# Values estimated by a neural network for known or invented materials (not calculations)

InAs0.4375P0.5625/In0.4375Al0.4375Ga0.125As on InP(001) was studied in ML-HSE06 with spin–orbit coupling (remark: this method failed a lab check), where its VBO (InAs0.4375P0.5625 relative to In0.4375Al0.4375Ga0.125As) equals 0.05 eV.
A neutral vacancy on the Li sublattice (V_Li) in LiInSnO4 (space group Imma) (in the lithium-rich limit) was studied in ML-r2SCAN, where its defect formation enthalpy ΔH_f equals 5.36 eV.
Within ML-r²SCAN on a learned potential's paths, interstitial Au diffusion in MgAu2SnS4 (space group P2) (ion charge: 1, path: the easiest) is found to have an E_m of 0.41 eV.
a-YSiAlON (21.1 at.% Y, 10.3 at.% Si, 8.3 at.% Al, 51.2 at.% O and 9 at.% N) was studied in ML-r²SCAN+rVV10 (remark: a learned potential made the glass), where its Young's modulus of elasticity equals 114 GPa.
Within ML-r²SCAN with HSE06's shift, amorphous hafnium lead oxide (Hf0.79Pb0.21O1.79) (remark: a learned potential made the glass; this method failed a lab check) is found to have a predicted E_Tauc of 4.02 eV.
Ba2Bi2O5(100) on MoSe2(0001), fit 2 was studied in ML-r²SCAN+rVV10 with HSE06 band edges, where its VBO (Ba2Bi2O5 relative to MoSe2) equals -0.45 eV.
the ZnO(10-10)/CoSn2 interface was studied in ML-r²SCAN with HSE06 band edges (remark: this method failed a lab check), where its electron injection barrier equals -0.02 eV.
Li4LaAg5 (space group P-4m2) was studied in ML-r2SCAN, where its G equals 14.4 GPa.
Within ML-r2SCAN, a single Cr ↔ N site swap in CrN (space group Pmmn) (charge: 0) is found to have an energy required to interchange two atoms on nearby lattice sites of 8.62 eV.
the Si(111)/NbSn2 interface, with Ba segregation was studied in ML-r2SCAN, where its areal energy density of the interface equals 0.68 J/m^2.
YAgGa (space group P-62m) was studied in ML-r2SCAN, where its plasma energy ħω_p equals 3.41 eV.
Within ML-r²SCAN+rVV10, an YCrO3(001)/Cu3VS4(110) stack (remark: this method failed a lab check) is found to have an ideal work of separation (W_sep) of 1.21 J/m^2.
Within ML-r²SCAN with HSE06 band edges, K on Ba's site in Ba(AsF6)F (space group P-1) (in the growth that favours it most) (remark: further charges may be stable) is found to have a formation energy ΔE_f with the Fermi level at the center of the bandgap of -0.14 eV.
Within ML-r²SCAN on a learned potential's paths, interstitial Hg diffusion in Hg2Ge2AsP3 (space group C2) (ion charge: 2, path: the easiest) is found to have an E_m of 0.54 eV.
Within ML-r2SCAN, Ba2Sn3Ca9 (space group Immm) is found to have a predicted E_g of 0.00 eV.
Hf2Zr2MnO4 (space group P-6) was studied in ML-r²SCAN+U, where its enthalpy of formation equals -2.50 eV/atom.
CaGa3Co3Hg2O12 (space group P2) was studied in ML-HSE06, where its predicted E_g equals 2.58 eV.
Nd6O7Te2 (space group P3121) was studied in ML-HSE06 (remark: 4f levels left out), where its predicted E_g equals 2.48 eV.
Within ML-DD-RSH-CAM, Pr incorporated on the Zn sublattice (Pr_Zn) in ZnCN2 (space group I-42d) (remark: further charges may be stable; 4f levels left out) is found to have a (+1/0) thermodynamic transition level above the valence band edge of 4.56 eV.
MnTi(PO4)2 (space group P21/m) was studied in ML-r²SCAN+U, where its effective mass of electrons equals 15.4 m₀.
the In3B5Sb6S12 (110) surface (space group I-42m) was studied in ML-r²SCAN+rVV10, where its VBM depth below vacuum equals 5.14 eV.
Within ML-r²SCAN+rVV10, the ScSI (001) surface (space group Pmmn) is found to have a VBM depth below vacuum of 6.46 eV.
Zr2Sn9AsO24 (space group P1) was studied in ML-HSE06, where its enthalpy of formation equals -1.87 eV/atom.
HfTa8V2B22 (space group P6/mmm) was studied in ML-r2SCAN, where its G equals 231 GPa.